Approximate values from a learned model for real and hypothetical materials (not simulated directly)

With ML-HSE06, we obtain for C8H16MnN8O6 (space group P21/c) a predicted E_g of 3.96 eV. Calculations on the a-Gd2O3/GaSb interface with ML-r2SCAN with hybrid band edges (remark: a learned potential made the glass; this method failed a lab check) yield a conduction-edge offset (insulator relative to the semiconductor) of 1.97 eV. With ML-HSE06, we obtain for Sr4PTe2Br (space group P2/m) a predicted E_g of 2.11 eV. Calculations on amorphous Pb59Si27Fe14 oxide with ML-r2SCAN with HSE06's shift (remark: a learned potential made the glass; this method failed a lab check) yield a predicted optical gap E_opt from Tauc extrapolation of 3.37 eV. Calculations on vanadium substituting for Ga in GaAs (space group F-43m) with ML-r2SCAN with HSE06 band edges (remark: further charges may be stable) yield a (+/0) defect level above the top of the valence band of 0.01 eV. With ML-r2SCAN+rVV10, we obtain for a TaC (100) contact to monolayer HfSe2 an energy per unit area to separate the interface into unrelaxed slabs of 0.92 J m⁻². With ML-PBE0, we obtain for Ba3Na5AgO6 (space group P21/m) a predicted E_g of 4.12 eV. With ML-r2SCAN, we obtain for AuCuMg4 (space group I422) a G-modulus of 22.8 GPa. With ML-HSE06 with spin–orbit coupling, we obtain for the junction between Al0.5Ga0.5Sb and In0.3125Al0.6875P, strained to In0.25Ga0.75As (110) (remark: this method failed a lab check) a barrier height for holes going from the first layer to the second layer of 1.55 eV. With ML-HSE06, we obtain for HgK3H5 (space group I4/mcm) a clamped-ion dielectric permittivity ε(∞) of 2.94. With an ML model of the study of adsorption in HSE06+D4 (starting from r2SCAN's structures), we obtain for the Hf6CoCl15 (100) surface (space group Im-3m) a H* adsorption energy ΔE_ads (hybrid DFT, HSE06+D4) of -0.12 eV. Calculations on In0.3125Ga0.6875As0.125Sb0.875/In0.75Ga0.25As on InP(001) with ML-HSE06 with spin–orbit coupling (remark: this method failed a lab check) yield a barrier height for electrons going from the first layer to the second layer of -0.74 eV.